ML-HSE predicts that amorphous Ge24S76 (remark: a learned potential made the glass) has a predicted gap without tail states of 3.19 eV.